Predictions of a model fitted to DFT for real and hypothetical materials (not first-principles results):

crystal	space group	theory	hole polaron binding [meV]
SrLuH5	Pm	ML-r²SCAN	139
TiTe2Se6	C2/m	ML-r2SCAN+rVV10 and r2SCAN	16
CdSnP14	Pnma	ML-r2SCAN+rVV10 and r2SCAN	10
Ge2SnSe6	C2/c	ML-r2SCAN+rVV10 and r2SCAN	25
CaTi(GaO3)2	R-3	ML-r²SCAN	348
Ce2(CN2)NF	Cmmm	ML-r²SCAN	191
Mg3WN4	C2/m	ML-r²SCAN	128
SrYAgSeS2	Cmcm	ML-r2SCAN+rVV10 and r2SCAN	60
ZnSiP2	Cm	ML-r²SCAN	9
K2CuP	Cmcm	ML-r²SCAN	65
SrBiScTe4	P2/m	ML-r2SCAN+rVV10 and r2SCAN	17
SrLaAgOS2	Cmcm	ML-r2SCAN+rVV10 and r2SCAN	95
AgZn2AlS4	I-42m	ML-r²SCAN	52
LiSb(PO4)2	C2/m	ML-r²SCAN	353
Ba3CdO4	Pm-3m	ML-r²SCAN	167
changchengite (IrBiS)	-	ML-r²SCAN	4